Machine-learning estimates, not calculations

We ran ML-estimated r2SCAN+rVV10 on TaSb2(20-1) deposited on Al4CO4(010) (remark: this method failed a lab check: work of separation) and found that its work of separation is 0.69 J/m².

When BaAg2(011) deposited on AgAlTe2(101) is calculated with ML-estimated r2SCAN+rVV10 (remark: this method failed a lab check: work of separation), the work of separation is 0.92 J/m².

When Fm-3m LaSb(100) on Cmcm ZrSi2(001) is calculated with ML-estimated r2SCAN+rVV10, the work of separation is 1.28 J/m².

When ThRh3(100) deposited on GdSb(100) is calculated with ML-estimated r2SCAN+rVV10, the work of separation is 3.7 J/m².

When YGa2(0001) deposited on Li(111) is calculated with ML-estimated r2SCAN+rVV10, the work of separation is 1.93 J/m².

When P63/mmc Hf(0001) on R32 Ni3S2(10-11) is calculated with ML-estimated r2SCAN+rVV10, the work of separation is 3.66 J/m².

We ran ML-estimated r2SCAN+rVV10 on TaMoN(001) deposited on MgI2(0001) (remark: this method failed a lab check: work of separation) and found that its work of separation is 0.39 J/m².

When P-62m Pt2Ge(10-11) on Fd-3m LiGa(110) is calculated with ML-estimated r2SCAN+rVV10, the work of separation is 2.64 J/m².

We ran ML-estimated r2SCAN+rVV10 on Re(0001) on YPO4(100) (zircon structure) (remark: this method failed a lab check: a work of adhesion's change between two substrates) and found that its work of separation is 0.87 J/m².

When RuSb2(110) deposited on ZrS2(0001) is calculated with ML-estimated r2SCAN+rVV10, the work of separation is 0.39 J/m².

We ran ML-estimated r2SCAN+rVV10 on TaSi2(10-11) deposited on ScPt(110) and found that its work of separation is 3.15 J/m².

We ran ML-estimated r2SCAN+rVV10 on P63/mmc Mg(0001) on Pm-3m Pd3Sn(110) and found that its work of separation is 3.06 J/m².

We ran ML-estimated r2SCAN+rVV10 on MoSi2(110) deposited on CdCl2(0001) (remark: this method failed a lab check: work of separation) and found that its work of separation is 0.4 J/m².

When rock-salt NbN(100) deposited on Ba2OTe(001) is calculated with ML-estimated r2SCAN+rVV10 (remark: this method failed a lab check: work of separation), the work of separation is 0.67 J/m².

We ran ML-estimated r2SCAN+rVV10 on TiRe(111) deposited on Ta(110) and found that its work of separation is 5.15 J/m².

When cubic HfO2(111) deposited on SiC(111)A (F-43m) is calculated with ML-estimated r2SCAN+rVV10, the work of separation is 2.46 J/m².